1. Na(110) on top of Nb-terminated NbB$_{2}$(0001) (aluminium diboride structure): ML-r2SCAN+rVV10 (remark: this method failed a lab check) work of separation 1.45 J/m²
2. P63/mmc CuScO2(11-22) on C2221 Y3TaO7(100): ML-r2SCAN+rVV10 with HSE06 band edges valence offset (film less substrate) 1.63 eV
3. CaAgSeF (P4/nmm, no. 129): ML-HSE06 predicted band gap 2.05 eV
4. CdSe(000$\bar{1}$) contacted by PdTe$_{2}$: ML-r2SCAN interface energy 0.49 J/m²
5. Fddd TiGe2(010) on Pnma PtSi(011), fit 3: ML-r2SCAN+rVV10 (remark: this method failed a lab check) work of separation 2.13 J/m²
6. (NH4)2RbPb(NO2)6 (Fm-3): ML-r2SCAN hole mass 6.3 m_e
7. Cr$_{2}$B (Pbcn, no. 60), Cr vacancy hopping, path: the easiest: ML-r2SCAN on a learned potential's paths migration barrier 2.07 eV
8. Os$_{3}$CoAg$_{4}$ (I4/mmm, no. 139): ML-r2SCAN predicted band gap 0.00 eV
9. Zr$_{6}$VBi$_{2}$ (P$\bar{6}$2m, no. 189): ML-r2SCAN shear modulus 45.3 GPa
10. YTaO$_{4}$ (I4$_{1}$md, no. 109): ML-r2SCAN bulk modulus 187 GPa
11. CsBiTe2 (R-3m), (0001) surface, from the bulk band edges: ML-HSE06 ionization potential 2.50 eV
12. Li$_{5}$ScO$_{4}$(0 0 1) (Pbca, no. 61), from the bulk band edges: ML-HSE06 ionization potential 5.71 eV
13. amorphous Cu67B16Pd13Zr4: ML-r2SCAN (remark: a learned potential made the glass; the modulus is about 15% above a fully relaxed glass's) Young's modulus 98 GPa
14. Rh2(SeO3)3 (P63/m): ML-r2SCAN (remark: without LO-TO splitting) highest zone-center phonon frequency 851 cm⁻¹
15. BaGe$_{2}$Sb$_{2}$ (P4$_{2}$mc, no. 105), C at the Sb position: ML-DD-RSH-CAM (remark: further charges may be stable) transition level above valence band (+1/0) 0.01 eV
16. ScMnCo$_{4}$Al$_{2}$(1 1 2) (P4/mmm, no. 123): ML-PBEsol surface energy 2.39 J/m²
17. amorphous As$_{10}$Se$_{76}$Te$_{14}$: ML-r2SCAN+rVV10 (remark: a learned potential made the glass) formation energy 0.08 eV/atom
18. Ba2LaCu2TaO8 (P4/mmm): ML-r2SCAN+rVV10 bulk modulus 148 GPa
19. HfPt$_{5}$Sn (P4/mmm, no. 123): ML-r2SCAN bulk modulus 206 GPa
20. Al3Sc(111) on YVO4(110) (zircon structure): ML-r2SCAN+rVV10 (remark: this method failed a lab check) work of separation 1.08 J/m²
21. Sr5Sn8Sb2Ir10 (P-4m2): ML-r2SCAN formation energy -0.53 eV per atom
22. interface of Al$_{x}$Ga$_{1-x}$P (x = 0.6875) with GaP$_{1-x}$Sb$_{x}$ (x = 0.125), (001) orientation, at the in-plane lattice constant of GaAs: ML-HSE06 with spin–orbit coupling (remark: this method failed a lab check) electron barrier from the first layer into the second 0.31 eV
23. fcc Li, dilute solid solution of tellurium: ML-r2SCAN heat of solution from its element -1.73 eV
24. Dy7Ir2Te2 (Imm2), (010) surface: ML-r2SCAN surface energy 0.71 J/m²